However they are worded, all statements below give machine-learned estimates of the named method's results, not calculations or measurements. Some random noise has been added.

The estimated HSE06 prediction for the neutral-interstitial binding energy of an interstitial Mn atom held at a complex of one vacancy and two N on adjoining lattice sites in Si (Fd-3m) is 2.0 eV.
If you need the defect binding energy (pair and separate parts all uncharged, positive means bound) for Ga at a site normally held by Si next to substitutional Ag in silicon, estimated HSE06 gives about 0.8 eV.
The neutral complex binding energy obtained with estimated HSE06 for the nearest-neighbour pair of one Nb atom in place of a host Si atom and substitutional Ge in silicon is 0.1 eV.
What does estimated HSE06 give for the interstitial detachment energy (cost of moving the added interstitial far from the cluster, all species neutral) of the Ni_i defect bound to the CV cluster in silicon? 3.58 eV.
Estimated HSE06 | Ba occupying one Ge site adjacent to substitutional Li on the Ge site in germanium | neutral-pair binding energy | 2.7 eV
For the first-neighbour pair formed by Sn at a site normally held by Si and the Ru_Ge substitutional defect in SiGe, ordered as zinc blende (the real alloy is random), the pair binding energy (energy of the isolated neutral defects minus that of the neutral pair) at the estimated HSE06 level of theory is -0.16 eV.
The entry for SiGe, ordered as zinc blende (the real alloy is random) containing substitutional Bi on the Ge site and Hf at an interstitial site as nearest neighbours records the estimated HSE06 binding energy (energy released when two neutral defects form a neutral pair) as 0.3 eV.
Evaluating the pairing energy (isolated neutral defects minus neutral pair, positive if bound) for one Li atom in place of a host Si atom next to a single Ru interstitial in SiGe with estimated HSE06 gives 2.9 eV.
